{"compound": "Ti4SiN2", "space_group": "P6_3/mmc, #194", "method": "ML-r²SCAN", "electrical resistivity at 300 K [μΩ-cm]": 42}
{"compound": "NdBO3(011) on a SiGe(110) substrate", "method": "ML-r2SCAN+rVV10", "remark": "this method failed a lab check", "ideal work of separation [J m⁻²]": 0.8}
{"compound": "amorphous Nb0.49Si0.39Ge0.12O2.25", "method": "ML-r²SCAN", "remark": "a learned potential made the glass", "static relative permittivity": 10}
{"compound": "La3RhO6", "space_group": "Ia-3, #206", "system": "oxygen vacancy (V_O) diffusion, ion charge: -2, path: the easiest", "method": "ML-HSE06 on a learned potential's paths", "migration energy barrier [eV]": 0.9}
{"compound": "monolayer phosphorene/Al(100)", "method": "ML-r2SCAN+rVV10 with HSE06 band edges", "remark": "this method failed a lab check", "n-type Schottky barrier [eV]": 0.5}
{"compound": "monolayer Sb2Te3/Sb(0001)", "method": "ML-r2SCAN+rVV10", "unrelaxed work of separation W_sep [J m⁻²]": 0.3}
{"compound": "GaAs(110)/SiSe2(010) junction", "method": "ML-r2SCAN+rVV10 with HSE06 band edges", "band offset VBM(film) − VBM(substrate) [eV]": 1.2}
{"compound": "lacunar spinel AlMo4S8", "space_group": "F-43m, #216", "system": "neutral missing aluminum atom, Al-rich conditions", "method": "ML-r²SCAN", "E_form [eV]": 4.2}
{"compound": "LaBiSe3", "space_group": "Cmcm", "method": "ML-r2SCAN+rVV10", "valence-band hole effective mass [m_0]": 0.6}
{"compound": "amorphous boron-carbon-nitrogen-hydrogen (73 at.% B, 5 at.% C, 11 at.% N and 11 at.% H, ρ = 2.340 g/cm³)", "method": "ML-r2SCAN+rVV10", "remark": "a learned potential made the glass", "formation energy [eV per atom]": 0.0}
{"compound": "NiRh2Be3", "space_group": "P-3m1, #164", "system": "neutral missing nickel atom, Ni-rich conditions", "method": "ML-r²SCAN", "E_form [eV]": 1.8}
{"compound": "CaBe3O4", "space_group": "P-43m", "system": "(210) surface, from the bulk band edges", "method": "ML-HSE", "ionization potential (IP) [eV]": 6.2}